ML-r2SCAN predicts that trigonal Mg₃P₆O₆N₈ (space group #147) has a predicted smallest direct gap of 5.40 eV.
ML-r2SCAN+rVV10 predicts that monoclinic PbGaF₇ (space group #4) has a predicted smallest direct gap of 2.62 eV.
ML-r2SCAN+U predicts that triclinic Ba₈Rh₈O₂₁ (space group #1) has a predicted smallest direct gap of 0.66 eV.
ML-r2SCAN+U predicts that MnScMoO4 (space group Imma) has a predicted smallest direct gap of 2.75 eV.
ML-HSE06 predicts that Ta2Fe3AlSb (space group R3m) has a predicted smallest direct gap of 1.40 eV.
ML-r2SCAN+rVV10 predicts that tetragonal titanyl nitrate (TiO(NO₃)₂) (space group #114) has a predicted smallest direct gap of 2.80 eV.
ML-r2SCAN gives Ga5As5Se3S3 (space group Cm) a predicted smallest direct gap of 1.33 eV.
ML-HSE06 gives triclinic Te₂₀O₄₁ (space group #1) a predicted smallest direct gap of 4.02 eV.
ML-HSE06 predicts that BaSrZnSbP (space group Cmc21) has a predicted smallest direct gap of 1.02 eV.
ML-HSE06 gives monoclinic Ca₆ScGaBr₆O₆ (space group #4) a predicted smallest direct gap of 5.44 eV.
ML-HSE06 gives trigonal KCaScBr₆ (space group #163) a predicted smallest direct gap of 4.80 eV.
ML-HSE06 predicts that orthorhombic LiLaGeO₄ (space group #60) has a predicted smallest direct gap of 5.87 eV.